Crystal, Functional, Valence band offset ΔEv (positive if lower in Si) [eV]
cubic BP(110)/cubic Si(100) heterojunction, ML-r²SCAN+rVV10 with HSE06 band edges, -0.36